Predictions of a model fitted to DFT for real and hypothetical materials (not simulated directly)

amorphous 33.1Ta2O5-24.4Al2O3-42.5HfO2 (mol%) was studied in ML-r2SCAN+rVV10 (remark: a learned potential made the glass), where its Young's modulus equals 119 GPa.

The (010) surface of C2HO2Br3 (C2/c) was studied in ML-r2SCAN+rVV10, where its surface energy equals 0.14 J/m2.

Within ML-r²SCAN, the (101) surface of Mg8Hg3ZrS12 (P1) is found to have an ionization energy of 4.86 eV.

La4W5Al3Au3 (I4mm, tetragonal) was studied in ML-r²SCAN, where its bulk modulus equals 103 GPa.

Within ML-r2SCAN+rVV10 with HSE06 band edges, monolayer phosphorene on Sb(0001) (remark: this method failed a lab check) is found to have an electron barrier of 0.54 eV.

Sr2La3Lu3V2O16 (P63/m, hexagonal) was studied in ML-HSE, where its electronic permittivity equals 4.06.

The (10-12) surface of Hf5P3 (P63/mcm) was studied in ML-r²SCAN, where its work function equals 3.75 eV.

Within ML-HSE, a vacant selenium site in ordered GeSe0.5S1.5 (P3m1, trigonal) (remark: further charges may be stable) is found to have a transition level above valence band (0/-1) of 1.13 eV.

cubic CaS(100) with a cubic ScAs(100) overlayer was studied in ML-r2SCAN+rVV10 with HSE06 band edges (remark: this method failed a lab check), where its electron barrier equals 1.44 eV.

Within ML-r2SCAN+rVV10, CsAlS2 (C2/c, monoclinic) is found to have a bulk modulus of 21.1 GPa.

Hf3Sc4AlN2 (Cmmm, orthorhombic) was studied in ML-r²SCAN, where its bulk modulus equals 120 GPa.

In4TeS3 (I4/mmm) was studied in an ML model of the bands' velocities (r2SCAN, with PBEsol's spin-orbit correction), where its plasma energy in r2SCAN equals 5.36 eV.

Within ML-r2SCAN+D3, a-Se32S58Ga10 (remark: a learned potential made the glass) is found to have an estimated gap without tail states of 1.60 eV.

Within ML-HSE, a nitrogen-on-fluorine antisite defect in Sr2NF (R-3m, rhombohedral) (remark: further charges may be stable) is found to have a transition level above valence band (0/-1) of 0.74 eV.

Within ML-r2SCAN+rVV10, two-layer GeTe (remark: this method failed a lab check) is found to have a work of separation of 0.343 J/m².

Within ML-r²SCAN, the In4V(231) surface (I4/m, tetragonal) is found to have a surface energy of 0.61 J/m2.